Estimates for ideal, clean interfaces

estimated r2SCAN+rVV10 predicts that a LuIr₂(100) (Fd3̄m)/SrO(100) (Fm3̄m) junction (remark: this method failed a lab check: work of separation) has a work of separation (WoS) of 1.87 J/m^2.

estimated r2SCAN+rVV10 predicts that the NaTaO₃(010)/Re(0001) interface (remark: this method failed a lab check: a work of adhesion's change between two substrates) has an interfacial cleavage energy of 0.73 J/m^2.

estimated r2SCAN+rVV10 predicts that an IrGe(001) (Pnma)/Ba₂SnO₄(001) (I4/mmm) junction (remark: this method failed a lab check: work of separation) has a work of separation (WoS) of 0.92 J/m^2.

estimated r2SCAN+rVV10 gives a Nb₃Te(111) (Pm3̄n)/BN(0001) (P6₃/mmc) junction (remark: this method failed a lab check: work of separation) a work of separation (WoS) of 0.66 J/m^2.

estimated r2SCAN+rVV10 gives a CuAu₃(111) (Pm3̄m)/Ti₂O(011̄1) (P3̄m1) junction a work of separation (WoS) of 2.96 J/m^2.

estimated r2SCAN+rVV10 gives an YNi₂(111) (Fd3̄m)/Pt(111) (Fm3̄m) junction a work of separation (WoS) of 4.41 J/m^2.

estimated r2SCAN+rVV10 predicts that a Ta₃B₂(100) (P4/mbm)/MgBe₂N₂(0001) (P3̄m1) junction (remark: this method failed a lab check: work of separation) has a work of separation (WoS) of 1.48 J/m^2.

estimated r2SCAN+rVV10 predicts that an IrO₂(100) (P4₂/mnm)/PtTe(0001) (R3̄m) junction has a work of separation (WoS) of 0.77 J/m^2.

estimated r2SCAN+rVV10 predicts that Fm-3m ThP(100) on Pm-3m SrTiO3(100) (remark: this method failed a lab check: work of separation) has a work of separation (WoS) of 1.32 J/m^2.

estimated r2SCAN+rVV10 predicts that a Mo₂C(101) (Pbcn)/ZnV₂O₆(101̄) (C2/m) junction (remark: this method failed a lab check: work of separation) has a work of separation (WoS) of 2.1 J/m^2.

estimated r2SCAN+rVV10 predicts that Fm-3m NbC(100) on Fm-3m Ag(110) has a work of separation (WoS) of 1.57 J/m^2.

estimated r2SCAN+rVV10 predicts that an IrO₂(110) (P4₂/mnm)/MgF₂(100) (P4₂/mnm) junction (remark: this method failed a lab check: work of separation) has a work of separation (WoS) of 0.78 J/m^2.

estimated r2SCAN+rVV10 gives a Ti₂InN(0001) (P6₃/mmc)/MgPd(110) (Pm3̄m) junction a work of separation (WoS) of 3.39 J/m^2.

estimated r2SCAN+rVV10 predicts that a FePt(100) (P4/mmm)/TaSi₂(0001) (P6₄22) junction has a work of separation (WoS) of 4.43 J/m^2.

estimated r2SCAN+rVV10 gives a CuAlS₂(101) (I4̄2d)/MoS₂(0001) (R3m) junction a work of separation (WoS) of 0.27 J/m^2.

estimated r2SCAN+rVV10 gives P3121 IrGe4(0001) on Pm-3n V3Sn(111) a work of separation (WoS) of 3.83 J/m^2.

estimated r2SCAN+rVV10 gives I4/mmm ZrAl3(001) on P4/nmm LaCuOSe(102) (remark: this method failed a lab check: work of separation) a work of separation (WoS) of 1.52 J/m^2.

estimated r2SCAN+rVV10 predicts that the TaN-terminated Ta₂N(112̄1)/Ir(001) interface (remark: this method has passed no lab check, and failed one on pairs that react) has an interfacial cleavage energy of 6.02 J/m^2.

estimated r2SCAN+rVV10 gives a PtCoO₂(0001) (R3̄m)/MgNb₂O₆(010) (Pbcn) junction (remark: this method failed a lab check: work of separation) a work of separation (WoS) of 2.6 J/m^2.

estimated r2SCAN+rVV10 gives a SrAg₅(0001) (P6/mmm)/Ta₂O₅(100) (C2/c) junction (remark: this method failed a lab check: work of separation) a work of separation (WoS) of 1.17 J/m^2.

estimated r2SCAN+rVV10 predicts that Pm-3m MgAg(111) on I41/amd YSi2(001) has a work of separation (WoS) of 1.96 J/m^2.

estimated r2SCAN+rVV10 gives a LaPd₃(110) (Pm3̄m)/RbSmS₂(101̄4) (R3̄m) junction (remark: this method failed a lab check: work of separation) a work of separation (WoS) of 1.46 J/m^2.

estimated r2SCAN+rVV10 predicts that a MgAl₂C₂(101̄1) (P3̄m1)/ZnO(101̄0) (P6₃mc) junction has a work of separation (WoS) of 1.84 J/m^2.

estimated r2SCAN+rVV10 gives a CoB(110) (Pnma)/YPt₃(100) (Pm3̄m) junction a work of separation (WoS) of 4.27 J/m^2.

estimated r2SCAN+rVV10 predicts that the C-terminated WC(0001)/CuAu(101) interface (remark: this method has passed no lab check, and failed one on pairs that react) has an interfacial cleavage energy of 3.27 J/m^2.

estimated r2SCAN+rVV10 gives P4/mmm CoPt(100) on Cmcm BaPd(111) a work of separation (WoS) of 2.6 J/m^2.

estimated r2SCAN+rVV10 predicts that a TiRe(110) (Pm3̄m)/RbLaS₂(101̄1) (R3̄m) junction (remark: this method failed a lab check: work of separation) has a work of separation (WoS) of 1.64 J/m^2.

estimated r2SCAN+rVV10 gives a Cu(110) (Fm3̄m)/Ni₃S₂(101̄1) (R32) junction a work of separation (WoS) of 2 J/m^2.

estimated r2SCAN+rVV10 gives a Mo(110) (Im3̄m)/Cs₂PtC₂(101̄0) (P3̄m1) junction (remark: this method failed a lab check: work of separation) a work of separation (WoS) of 0.59 J/m^2.

estimated r2SCAN+rVV10 predicts that an YSi₂(103) (I4₁/amd)/ZrTe(112̄0) (P6̄m2) junction has a work of separation (WoS) of 1.58 J/m^2.

estimated r2SCAN+rVV10 gives a W₅Si₃(101) (I4/mcm)/CoGe(100) (C2/m) junction a work of separation (WoS) of 3.52 J/m^2.

estimated r2SCAN+rVV10 predicts that a ScB₂(0001) (P6/mmm)/Nb₆C₅(021) (C2/m) junction has a work of separation (WoS) of 4.25 J/m^2.